All results below come from a machine-learned surrogate that estimates what the named method would give; none is a calculation or measurement. Some random noise has been added.

Within ML-predicted r²SCAN, the solute segregation energy (energy with the dopant at its preferred interface site less that with it in the semiconductor) for the Pd_i defect at the interface between Rh and Ge (100) (remark: an idealized interface) comes to -1.9 eV.
This section concerns Te on O's site next to W on Sc's site in cubic Sc2O3 (Ia-3), whose E_bind (neutral pair from neutral constituents, energy released on pairing) in ML-predicted HSE is 0.4 eV.
Q: What is the ML-predicted r²SCAN work of adhesion (energy per area to part the interface into relaxed surfaces, leaving the impurity where the energy is lower) for the Au (111)-on-B-terminated TiB2 (0001) interface carrying 12.6 atoms of fluorine per square nanometre (remark: not checked against measurements)? A: 0.1 J m⁻².
For the defect-defect binding energy for the 1NN complex of the Pt_W substitutional defect with an added gold atom on top of the layer in single-layer WSe2 (remark: all defects neutral), the ML-predicted HSE value is 1.4 eV.
With ML-predicted r²SCAN, the dopant segregation energy (best interface site relative to the semiconductor interior, negative if the interface is preferred) for magnesium on the Si sublattice placed at the TiSb-on-Si (100) interface (remark: an idealized interface) is -2.43 eV.
For the work of separation for Mg (0001) on YSi (010) with an amount of sulfur equivalent to 3/4 ML where the two meet (remark: not checked against measurements), the ML-predicted r²SCAN value is 1.4 J m⁻².
For a system consisting of a H–Si defect pair (H_i–Si_O) in anatase titanium dioxide, the ML-predicted HSE E_b (energy released on pairing) for neutral pair from neutral constituents is 0.70 eV.
If ML-predicted HSE is used for Au on Si's site next to Ru on Ge's site in zinc-blende SiGe (F-43m, an ordered alloy), the resulting binding energy (neutral defects, > 0 is attractive) is 0.3 eV.
If you need the pair binding energy for neutral defects (isolated defects minus complex) for a hafnium-on-cerium substitution next to interstitial tantalum in ceria (CeO2) (Fm-3m, cubic), ML-predicted HSE gives 1.4 eV.
Estimated binding energy (positive if they attract) (between neutral defects) for Be on Ge's site next to vanadium on Ge's site in zinc-blende SiGe (F-43m, an ordered alloy) (ML-predicted HSE): 1.2 eV.
Entry for sulfur substituting for Si at an interface site in the Sr5Ge3/Si (110) stack (remark: an idealized interface): ML-predicted r²SCAN dopant segregation energy (best interface site relative to the semiconductor interior, negative if the interface is preferred) = -4.18 eV.
Note that the ML-predicted r²SCAN solute segregation energy (energy with the dopant at its preferred interface site less that with it in the semiconductor) for nitrogen at an interstitial site at the interface of Si (100) with an overlayer of a-Ta0.9Nb0.1O2.5 (remark: an idealized interface; a learned potential made the glass) is -0.8 eV.
Modelling the Ru (0001)/BaO-terminated BaSnO3 (001) interface with oxygen at a dose of 9.8e14 cm^-2 (remark: this method failed a lab check: a work of adhesion's change between two substrates) with ML-predicted r²SCAN+rVV10, one finds that the work of separation after relaxation is 0.6 J m⁻².
According to ML-predicted HSE, the pair binding energy (neutral pair from neutral constituents, positive means attraction) for an iron interstitial defect next to a silicon substitutional on oxygen in orthorhombic HfO2 (No. 29) equals 3.13 eV.
